Estimates for ideal, clean interfaces

When CuAu(101) on LaInO3(010) (orthorhombic perovskite type) is calculated with estimated r2SCAN+rVV10 (remark: this method failed a lab check: a work of adhesion's change between two substrates), the work of separation W_sep is 1.67 J m-2. When the CaTi2O4(021)/InN(10-10) interface is calculated with estimated r2SCAN+rVV10 (remark: this method failed a lab check: work of separation), the work of separation W_sep is 2.73 J m-2. When F-43m BeS(110) on C2/c Nb2O5(100) is calculated with estimated r2SCAN+rVV10, the work of separation W_sep is 1.2 J m-2. When F-43m BeSe(110) on I41/a SrMoO4(001) is calculated with estimated r2SCAN+rVV10, the work of separation W_sep is 0.59 J m-2. We ran estimated r2SCAN+rVV10 on the CdP2(010)/AgYTe2(001) interface and found that its work of separation W_sep is 0.56 J m-2. When Pnnm CrB4(101) on Fm-3m Au(100) is calculated with estimated r2SCAN+rVV10, the work of separation W_sep is 2.86 J m-2. We ran estimated r2SCAN+rVV10 on the WC(10-10)/Sn(101) interface and found that its work of separation W_sep is 2.11 J m-2. We ran estimated r2SCAN+rVV10 on the RbLuS2(0001)/CaGeN2(110) interface and found that its work of separation W_sep is 0.23 J m-2. We ran estimated r2SCAN+rVV10 on Pm-3m SrTl(100) on Cmcm BaPd(010) and found that its work of separation W_sep is 1.16 J m-2. When Im-3m Mo(100) on I4/mcm CoSn2(110) is calculated with estimated r2SCAN+rVV10, the work of separation W_sep is 3.77 J m-2. When the Ag3Sn(001)/NaHF2(11-20) interface is calculated with estimated r2SCAN+rVV10 (remark: this method failed a lab check: work of separation), the work of separation W_sep is 0.31 J m-2. When the CaI2(0001)/Y3TaO7(110) interface is calculated with estimated r2SCAN+rVV10, the work of separation W_sep is 0.28 J m-2. We ran estimated r2SCAN+rVV10 on the ZrSiO4(100)/CdBr2(0001) [4H polytype] interface and found that its work of separation W_sep is 0.22 J m-2. We ran estimated r2SCAN+rVV10 on the Ta3N5(110)/hexagonal GaN(11-20) interface and found that its work of separation W_sep is 1.68 J m-2. When the Os(10-10)/NbRu(101) interface is calculated with estimated r2SCAN+rVV10, the work of separation W_sep is 5.87 J m-2. When the HfMo2(100)/Si(100) interface is calculated with estimated r2SCAN+rVV10 (remark: this method failed a lab check: work of separation), the work of separation W_sep is 5.1 J m-2. When the TaN(10-10) [P-6m2]/In4Se3(010) interface is calculated with estimated r2SCAN+rVV10 (remark: this method failed a lab check: work of separation), the work of separation W_sep is 0.4 J m-2. When the NbB(010)/IrGe(001) interface is calculated with estimated r2SCAN+rVV10, the work of separation W_sep is 3.98 J m-2. We ran estimated r2SCAN+rVV10 on the tetragonal MoO2(001)/PrHg(100) interface and found that its work of separation W_sep is 3.06 J m-2. We ran estimated r2SCAN+rVV10 on the RuB2(001)/Mo(100) interface and found that its work of separation W_sep is 4.4 J m-2. When the ZnAl2Se4(100)/CaCN2(01-12) interface is calculated with estimated r2SCAN+rVV10, the work of separation W_sep is 0.23 J m-2. When the V(100)/Nb3Si2(100) interface is calculated with estimated r2SCAN+rVV10, the work of separation W_sep is 4.86 J m-2. We ran estimated r2SCAN+rVV10 on the WN(10-10)/ZnGa2Se4(001) interface (remark: this method failed a lab check: work of separation) and found that its work of separation W_sep is 0.67 J m-2. When the Mg(10-10)/Ti6Ge5(110) interface is calculated with estimated r2SCAN+rVV10, the work of separation W_sep is 1.93 J m-2. When Pnna BiTaO4(010) on R-3m LiCoO2(0001) is calculated with estimated r2SCAN+rVV10, the work of separation W_sep is 1.55 J m-2. When the Zr(10-11)/Mo2C(101) interface is calculated with estimated r2SCAN+rVV10, the work of separation W_sep is 4.87 J m-2. We ran estimated r2SCAN+rVV10 on the CaSe(100)/CaHCl(001) interface and found that its work of separation W_sep is 0.2 J m-2. We ran estimated r2SCAN+rVV10 on the Bi2O3(010)/BaWO4(101) interface and found that its work of separation W_sep is 0.81 J m-2. We ran estimated r2SCAN+rVV10 on P-3m1 PtTe2(0001) on Pm-3n W(100) and found that its work of separation W_sep is 2.53 J m-2. When Cmcm VB(010) on P41212 Ti5Si4(001) is calculated with estimated r2SCAN+rVV10, the work of separation W_sep is 4.88 J m-2. When the AgLaOS(001)/AlInP2(001) [zincblende (100)] interface is calculated with estimated r2SCAN+rVV10, the work of separation W_sep is 2.03 J m-2. When Fm-3m GeTe(100) on Fm-3m PbS(100) is calculated with estimated r2SCAN+rVV10, the work of separation W_sep is 0.65 J m-2.